orthorhombic TiNiN in #62; ML-DFT (r2SCAN); absorption cross section per particle volume (C$_{abs}$/V) for a small sphere immersed in water, 700 to 1350 nm 5.16 μm²/μm³
La3LuO6 in P-6m2; ML-DFT (r2SCAN); maximum longitudinal piezoelectric coefficient e$_{33}$* 0.19 C/m²